Formula & Symmetry & Case & Method & Remark & Result \\
\hline
triclinic DyMn₃AlCu₃Se₆O₃ & P1̄ & (001) surface, from the bulk band edges & ML-r²SCAN & 4f levels left out & ionization energy 5.5 eV \\
tetragonal BeSiSe₃ & I4₁/amd & - & ML-HSE & - & estimated band gap 2.4 eV \\